Estimates, from a fitted model

For each compound: ML-estimated formation enthalpy [eV/atom]; ML-estimated linear thermal expansion coefficient [10⁻⁶/K]; ML-estimated bulk modulus [GPa]
LaTb3BiPdPt3: -1.09, 12.8, 98
HoN3: -0.56, 16.0, 93
HfTa2: -0.05, 5.7, 147
KIn2: -0.22, 30.1, 24.1
LiCl0.96Br0.04 (Fm-3m): -2.11, 45.4, 33.6
Bi0.95Sb0.05TeBr: -0.43, 21.8, 22.5
EuBi: -1.06, 16.2, 40.5
Ta2Mn2S7: -1.09, 12.1, 48.8
K3CuBNO7: -1.52, 28.5, 28.4
Cs6Si7Pb6O23: -2.40, 15.5, 36.6
SbF5: -2.26, 26.0, 14.2
Zr8OS2: -1.26, 9.0, 137
NbAl1.73Cu0.27: -0.42, 10.1, 149
Ag6SnGe3S11: -0.35, 8.2, 45.7
Na2CrS2I2N5: -0.20, 26.7, 17.2
In2CoOs: 0.03, 10.9, 152
InBiTeO6: -1.44, 6.4, 135
RuPt2: 0.01, 7.9, 295
PtH2: 0.07, 14.1, 139
CaPPd2: -0.96, 15.9, 105
Ag3As: 0.03, 22.5, 86
Ca9InN7: -0.93, 13.8, 80
Na6Sb4S9: -0.83, 25.2, 24.0
Hg3Sn: -0.02, 35.0, 39.8
F4KTb: -4.01, 18.6, 62
Li2Se2O5: -1.47, 30.1, 30.2
KZnBr3: -1.53, 32.2, 14.3
CaSr(SiO3)2: -3.41, 10.5, 95
CsGdAs4O12: -1.96, 11.1, 51
Cd3N2: 0.25, 14.0, 112
Ce4P2O11: -3.54, 8.4, 126
AlReNCl7: -0.99, 25.3, 10.9